Predictions of a model fitted to DFT for real and hypothetical materials

Within ML-r2SCAN+rVV10, Ge2Te8Rh2Pb2Au [#4] (remark: without LO-TO splitting) is found to have a highest-frequency Γ mode without LO–TO splitting of 238 1/cm. Within ML-r2SCAN, C8H7NO3S [P21/m] (remark: without LO-TO splitting) is found to have a highest-frequency Γ mode without LO–TO splitting of 3295 1/cm.